Pnma Sr2Sn(001) on F-43m InP(110) | ML-r²SCAN+rVV10 with HSE06 band edges | barrier height for holes going from the film to the substrate: 1.04 eV
tetragonal ZrGeO4(001) on top of cubic SrF2(110) | ML-r²SCAN+rVV10 (remark: this method failed a lab check) | work of separation W_sep: 0.68 J m⁻²
Pt(111) on LaPO4(001) (monazite structure) | ML-r²SCAN+rVV10 with HSE06 band edges | barrier height ΦBn: 4.23 eV
Al0.4375Ga0.5625As0.8125Sb0.1875/GaAs0.1875Sb0.8125 on InP(001) | ML-HSE06 + SOC (remark: this method failed a lab check) | barrier height for electrons going from the first layer to the second layer: 0.04 eV
MoIr contact on GaSb(100) | ML-r²SCAN with HSE06 band edges (remark: this method failed a lab check) | barrier height ΦBn: 0.43 eV
tetragonal Rh4RuSc5(001) surface (P4/mmm, No. 123) | ML-DFT (r2SCAN) | work function: 3.37 eV
monoclinic palladium diphosphide (C2/c, No. 15), silicon substituting for phosphorus (Si_{P}), in the growth that favours it most | ML-r²SCAN with HSE06 band edges (remark: further charges may be stable) | formation energy (EF = Eg/2): 0.76 eV
cubic Ag10Ba2In3Ni6Sc3(211) surface (F-43m, No. 216) | ML-RPBE | RPBE-calculated nitrogen adsorption energy ΔE_N*: -0.72 eV
triclinic As2F12Sr (P-1, No. 2), fluorine vacancy (V_{F}), in the growth that favours it most | ML-r²SCAN+rVV10 with HSE06 band edges (remark: further charges may be stable) | formation energy (EF = Eg/2): 0.94 eV
monoclinic AgAlI4(11-1) surface (P2_1/c, No. 14) | ML-r²SCAN+rVV10 | E_surf: 0.14 J m⁻²
1L-BiOBr/Bi(01-12) interface | ML-r²SCAN+rVV10 with HSE06 band edges (remark: this method failed a lab check) | barrier height ΦBn: -0.34 eV
Sc2S3 (P-1), Al on Sc's site, in the growth that favours it most | ML-r²SCAN with HSE06 band edges (remark: further charges may be stable) | formation energy (EF = Eg/2): 0.44 eV